# Learned estimates of DFT results for known or invented materials (not simulated directly)

Formula  Space group  System  Functional  Remark  E_f(q = -1, EF = E_VBM) [eV]
orthorhombic AgInSe2  -  In_i defect, at the chemical potential limit most favorable to the defect  ML-r2SCAN+rVV10 with HSE06 band edges  further charges may be stable  4.17
Ag2BeGeS4  I-4  interstitial H, in the growth that favours it most  ML-r2SCAN with HSE06 band edges  further charges may be stable  3.69
Hf3GeO8  P-43m  La_Hf defect, at the chemical potential limit most favorable to the defect  ML-r2SCAN with HSE06 band edges  further charges may be stable  3.86
ZnAs2N4  P21/c  N vacancy, in the growth that favours it most  ML-r2SCAN+rVV10 with HSE06 band edges  further charges may be stable  4.07